These calculated values have been blurred a little, so none is exact

- CaF2 [Fm-3m], Y on Ca's site next to interstitial F: approximate DFT-HSE06 binding energy (positive if they attract) (between neutral defects) 8.31 eV